Properties predicted by machine learning for possibly hypothetical materials (not first-principles results).

At the ML-r2SCAN level, HfZrC (space group C2/m) shows a reflectance at the local minimum of the reflection spectrum of 31.5 %. At the ML-r2SCAN level, Sc8GeTe4Po3 (space group C2/m) shows a reflectance at the local minimum of the reflection spectrum of 29.0 %.